Machine-learning estimates, not calculations

Calculations on SrAg5(0001) on Zn2PN3(100) with ML-r²SCAN+rVV10 (remark: this method failed a lab check: work of separation) yield a work of separation of 1.21 J/m².

Calculations on Pnma YCuS2(100) on P21/c TlAsS2(001) with ML-r²SCAN+rVV10 yield a work of separation of 0.44 J/m².

With ML-r²SCAN+rVV10, we obtain for ThCl4(101) on BeAl2O4(100) a work of separation of 0.9 J/m².

With ML-r²SCAN+rVV10, we obtain for P6/mmm YGa2(10-11) on Fm-3m Al(110) a work of separation of 1.87 J/m².

Calculations on I4/mmm ZrH2(112) on Fm-3m Pd(111) with ML-r²SCAN+rVV10 yield a work of separation of 3.86 J/m².

Calculations on Fddd RuGa2(001) on R3m InSe(0001) with ML-r²SCAN+rVV10 yield a work of separation of 0.67 J/m².

Calculations on SrZnO2(001) on Sr3V2O8(0001) with ML-r²SCAN+rVV10 yield a work of separation of 1.15 J/m².

Calculations on SrTl(110) on Ni2In3(10-10) with ML-r²SCAN+rVV10 yield a work of separation of 1.74 J/m².

With ML-r²SCAN+rVV10, we obtain for F-43m GaAs(110) on Fddd RuAl2(001) a work of separation of 1.65 J/m².

With ML-r²SCAN+rVV10, we obtain for CdTe(110) on MgF2(110) a work of separation of 0.54 J/m².

Calculations on Pd2Si(10-10) on NdZn(110) with ML-r²SCAN+rVV10 yield a work of separation of 2.9 J/m².

With ML-r²SCAN+rVV10, we obtain for TaRu(111) on InGaP2(100) [zincblende (110)] (remark: this method failed a lab check: work of separation) a work of separation of 2.85 J/m².

Calculations on PdGe(101) on α-W(110) with ML-r²SCAN+rVV10 yield a work of separation of 3.82 J/m².

Calculations on Ta3Al2C(100) on Pd4S(001) with ML-r²SCAN+rVV10 yield a work of separation of 4.97 J/m².

Calculations on Co2MnGe(110) on Hf(0001) with ML-r²SCAN+rVV10 yield a work of separation of 4.47 J/m².

With ML-r²SCAN+rVV10, we obtain for Rh(100) on FeAl3Si2(001) a work of separation of 5.48 J/m².

Calculations on cubic GeTe(100) on BaAgP(10-10) with ML-r²SCAN+rVV10 yield a work of separation of 0.72 J/m².

Calculations on LaMg3(110) on LaCrO3(100) with ML-r²SCAN+rVV10 (remark: this method failed a lab check: work of separation) yield a work of separation of 2.11 J/m².

With ML-r²SCAN+rVV10, we obtain for R-3m RbHoS2(0001) on Fdd2 Ba3P4(010) a work of separation of 0.58 J/m².

Calculations on ZrSiS(001) on LaRh2(111) with ML-r²SCAN+rVV10 yield a work of separation of 1.78 J/m².

Calculations on V3S(100) on RhSi(100) with ML-r²SCAN+rVV10 yield a work of separation of 3.26 J/m².

Calculations on P213 RhSi(100) on Fm-3m CoSi2(111) with ML-r²SCAN+rVV10 yield a work of separation of 2.64 J/m².

With ML-r²SCAN+rVV10, we obtain for Cd(0001) on TaN-terminated TaN(10−11) (tungsten carbide type) (remark: this method has passed no lab check, and failed one on pairs that react) a work of separation of 1.7 J/m².

With ML-r²SCAN+rVV10, we obtain for MoB(001) on BaSe3(001) (remark: this method failed a lab check: work of separation) a work of separation of 1.81 J/m².